A fitted model's guesses for known or invented materials

ML-DFT-r2SCAN run on Sr2Sn2AsP3 (C2) finished: static dielectric constant ε0 = 17.9
ML-DFT-r2SCAN run on BaSbF5 (P4/nmm, No. 129) finished: static dielectric constant ε0 = 10.0
ML-DFT-r2SCAN run on sodium magnesium fluoride (Pnma, No. 62) finished: static dielectric constant ε0 = 7.1
ML-r2SCAN and r2SCAN+rVV10 run on Ni(IF3)(FH) (Cc, No. 9) finished: static dielectric constant ε0 = 5.95
ML-r2SCAN+U and HSE06 run on Na4AlSe4 (P-1, No. 2) finished: static dielectric constant ε0 = 8.7
ML-r2SCAN+U and HSE06 run on Li2MnRh2O5 (P3m1) finished: static dielectric constant ε0 = 13.5
ML-DFT-r2SCAN run on aluminum metaphosphate (P21/c, No. 14) finished: static dielectric constant ε0 = 4.90
ML-r2SCAN and r2SCAN+rVV10 run on In5GaAgI6Cl (P64, No. 172) finished: static dielectric constant ε0 = 28.7